# Approximate values from a learned model for materials that may not exist

[ML-r2SCAN+rVV10] B₁₆H₁₅N₃ in P1̄, No. 2: energy separation ΔE to the next valence band = 0.009 eV
[ML-r2SCAN] BiO₆SbSi in P3̄1c, No. 163: ε_ionic = 19.4
[ML-r2SCAN] La₂RhRu₃ in R3̄m, No. 166: small-sphere absorption in water over the 400–700 nm range = 11.7 μm²/μm³
[ML-r2SCAN] CaSrCo8Zr2 in P6/mmm: ρλ product along the least favorable axis = 29.4 ×10⁻¹⁶ Ω m²